A fitted model's guesses for real and hypothetical materials.

[ML-RPBE] TiC(331) surface (Fm-3m): RPBE-calculated hydrogen adsorption energy ΔE_H* = -0.65 eV
[ML-HSE06, on the structure from r²SCAN+U] GaSbO4 (Cmmm): ε_∞ = 3.90
[ML-r²SCAN+rVV10] Se0.69S0.18P0.13 glass (remark: a learned potential made the glass): formation energy relative to the pure elements = 0.06 eV atom⁻¹
[ML-r²SCAN+rVV10] interface between W(110) and ReB2(10−10) (remark: this method failed a lab check): interface separation energy = 5.77 J/m²